This document contains no calculations or measurements, only machine-learned estimates of what each named method would give. Some random noise has been added.

Estimated DFT-r2SCAN | the Sb_Ge substitutional defect in the interfacial region of C$_{49}$-TiSi$_{2}$ (C49)/Ge(001) (remark: an idealized interface) | segregation energy (energy change on moving the dopant from inside the semiconductor to its most stable interface site) | -1.2 eV
For Ga on a host lattice site located at the Ge(001)/CaGe boundary (remark: an idealized interface), the segregation energy per dopant atom at the estimated DFT-r2SCAN level of theory is -0.2 eV.
Q: What is the estimated DFT-r2SCAN interface segregation energy (referenced to the dopant inside the semiconductor, negative if the best interface site attracts it) for the vanadium interstitial at the interface of Si(001) with an overlayer of LaGa$_{2}$ (remark: an idealized interface)? A: about -1.4 eV.
The estimated DFT-r2SCAN functional places the interface segregation energy (referenced to the dopant inside the semiconductor, negative if the best interface site attracts it) for an interface between ZrNi$_{2}$Ga and Ge(110) containing one B atom in place of a host Ge atom (remark: an idealized interface) at about -0.8 eV.
For reference, the estimated DFT-r2SCAN segregation energy (minimum dopant energy over interface sites minus its energy within the semiconductor) for the Al interstitial located at the SiGe(110)/TaB$_{2}$ (AlB2 type) boundary (remark: an idealized interface) is -2.40 eV.
Estimated DFT-r2SCAN predicts the best-site segregation energy for interstitial Nb sitting between the Pt$_{2}$Ge (Fe2P type) film and the Si(001) surface (remark: an idealized interface) to be about -3.1 eV.
As for interstitial S in the interfacial region of amorphous Ta$_{0.7}$Ga$_{0.3}$O$_{2.2}$/Si(001) (remark: an idealized interface; a learned potential made the glass), the best-site segregation energy with estimated DFT-r2SCAN comes out at about -2.83 eV.
Evaluating the interfacial dopant segregation energy for a single H interstitial sitting between the YGe (CrB type) film and the SiGe(001) surface (remark: an idealized interface) with estimated DFT-r2SCAN gives -1.71 eV.
With exchange and correlation described by estimated DFT-r2SCAN, the energy of segregation (dopant at the optimal interface site minus dopant in the semiconductor) for substitutional Ge on the Si site at the ZrW$_{2}$/Si(001) interface (remark: an idealized interface) is -0.37 eV.
We consider one C atom in place of a host Si atom at the interface of Si(111) with an overlayer of In (body-centred tetragonal) (remark: an idealized interface), for which the estimated DFT-r2SCAN segregation energy (minimum dopant energy over interface sites minus its energy within the semiconductor) is -0.6 eV.
The table lists the estimated DFT-r2SCAN best-site segregation energy (interface minus semiconductor interior) for substitutional Al on the Si site sitting between the ScGe film and the Si(110) surface (remark: an idealized interface) as -1.4 eV.
The estimated DFT-r2SCAN segregation energy per atom (most stable interface position minus a position inside the semiconductor) for the Sb_Si substitutional defect sitting between the Ti$_{2}$Pd film and the SiGe(001) surface (remark: an idealized interface) is about -0.5 eV.
Checked the estimated DFT-r2SCAN segregation energy for an interface between V$_{2}$H and Si(001) containing the Zn-on-Si substitution (remark: an idealized interface) and got -1.48 eV.
Checked the estimated DFT-r2SCAN best-site segregation energy (interface minus semiconductor interior) for an interstitial F atom in the interfacial region of Yb/Si(001) (remark: an idealized interface) and got about -4.0 eV.
Q: What is the estimated DFT-r2SCAN solute segregation energy (energy with the dopant at its preferred interface site less that with it in the semiconductor) for the Pd interstitial at the interface between Pt$_{2}$Ga$_{3}$ and Si(111) (remark: an idealized interface)? A: about -1.45 eV.
Estimated solute segregation energy (energy with the dopant at its preferred interface site less that with it in the semiconductor) for the Mg_Si substitutional defect at the interface of ScCo on Si(110) (remark: an idealized interface) (estimated DFT-r2SCAN): about -2.32 eV.
Result for an interstitial Al atom sitting between the Os (hcp) film and the Si(001) surface (remark: an idealized interface), estimated DFT-r2SCAN level, interfacial segregation energy (energy at the preferred interface site, taking the semiconductor interior as zero): about -2.9 eV.
